Machine-learning estimates, not calculations

[estimated r2SCAN+rVV10] P42/mnm MgTa2O6(100) on Fm-3m BaSe(100): W_sep = 0.71 J/m2
[estimated r2SCAN+rVV10] cubic BaMoO3(100) on top of tetragonal SrO2(001) (remark: this method failed a lab check: work of separation): W_sep = 1.08 J/m2
[estimated r2SCAN+rVV10] trigonal SnS2(0001) on top of hexagonal InGaO3(0001): W_sep = 0.22 J/m2
[estimated r2SCAN+rVV10] tetragonal TaP(103) on top of tetragonal CuGaS2(110) (remark: this method failed a lab check: work of separation): W_sep = 0.7 J/m2